A fitted model's guesses for materials that may not exist.

Task: estimate the ML-r²SCAN and r²SCAN+rVV10 result for TiSi15Se16S16 (R3).
Answer: optical dielectric constant 4.6

Q: What does ML-r²SCAN and HSE06 give for Na6InF12 (R-3)?
A: The optical dielectric constant is 2.0.

Task: estimate the ML-HSEsol result for CsBiCl4 (Cmc21).
Answer: optical dielectric constant 3.3

Task: estimate the ML-r²SCAN+U and HSE06 result for Na4CoO4 (P-1).
Answer: optical dielectric constant 3.0

Q: What does ML-r²SCAN and HSE06 give for K3LaF6 (P21/c)?
A: The optical dielectric constant is 1.9.

Task: estimate the ML-HSE06 result for CaSr2F6 (P-1).
Answer: optical dielectric constant 2.2

Task: estimate the ML-r²SCAN result for BaGd2PdO5 (P2).
Answer: ion-clamped dielectric constant (r²SCAN) 5.2

Task: estimate the ML-HSE06 result for LiSrAsO4 (P61).
Answer: optical dielectric constant 2.7